Output of a DFT surrogate for known or invented materials

Ba6Mg6In3B2Pd4 (space group P1, triclinic) was studied in ML-DFT-r2SCAN, where its compression modulus equals 32.8 GPa. Within ML-r2SCAN+rVV10, I-42m Zr3GeO8(001) on I4/mmm Pr2O2Te(103) (remark: this method failed a lab check) is found to have an interface separation energy of 1.32 J m⁻². The (211) surface plane of O4La5 (space group I4/mmm, tetragonal) was studied in ML-DFT-r2SCAN, where its surface energy equals 0.83 J m⁻². amorphous Tm0.8Ti0.2O1.6 on GaAs was studied in ML-r2SCAN with hybrid band edges (remark: a learned potential made the glass; this method failed a lab check; 4f levels left out), where its electron tunneling barrier equals 1.78 eV. Within ML-DFT-r2SCAN, Y2Co2NiB6 (yttrium cobalt nickel boride) (space group P-42m, tetragonal) is found to have a compression modulus of 201 GPa. SrAu3Ga2 (space group I-43m) was studied in ML-DFT-r2SCAN, where its estimated bandgap energy equals 0.00 eV. Within ML-r2SCAN+rVV10, PdTe2(0001) (P-3m1) with an InBr(110) (Cmcm) overlayer (remark: this method failed a lab check) is found to have an interface separation energy of 0.41 J m⁻². Within ML-r2SCAN+rVV10, the (010) surface plane of PdCu2Sb2 (palladium copper antimonide) (space group P2_1/c, monoclinic) is found to have a surface energy of 0.85 J m⁻². Within ML-DFT-r2SCAN, intermetallic Ba2Sn (space group I4/mmm, tetragonal) is found to have an intraband plasma frequency of 1.15 eV. Y2MgO4 (yttrium magnesium oxide) (space group Immm, orthorhombic) was studied in ML-r2SCAN+U, where its elastic shear modulus equals 66 GPa. Within ML-r2SCAN+rVV10 with HSE06 band edges, a Fe(110)/rutile-type SnO2(100) stack is found to have an electron barrier height of -0.39 eV. Within ML-r2SCAN+U, ordered Sr2Sn0.125Si0.875O4 (space group P-43m, cubic) is found to have a compression modulus of 97 GPa.